{"formula": "BeS", "sg": "F-43m", "case": "Li on Be's site", "xc": "ML-r²SCAN with HSE06 band edges", "remark": "further charges may be stable", "(-/0) charge transition level above the VBM [eV]": 0.8}
{"formula": "BiInO3", "sg": "Pnma", "case": "neutral In vacancy, indium-rich environment", "xc": "ML-r²SCAN", "formation energy [eV]": 6.7}
{"formula": "Ca3Pm3TlGeC2", "sg": "R-3m", "case": "(12-38) surface", "xc": "ML-r²SCAN+rVV10", "surface formation energy [J m-2]": 1.1}
{"formula": "a-In0.66Zn0.17Ga0.12Ge0.05O1.44", "xc": "ML-r²SCAN+rVV10", "remark": "a learned potential made the glass", "density [g/cm^3]": 6.4}